ML estimates (not simulated directly)

According to ML-r²SCAN+rVV10, Y2ZrSc2Sb5 (#156) has a ρ of 6.02 g/cm³.
At the ML-r²SCAN+rVV10 with HSE06 band edges level, a film of cubic VN(100) on tetragonal Cu2HgSiTe4(110), lattice match 3 (remark: this method failed a lab check) shows a p-type Schottky barrier height of 0.43 eV.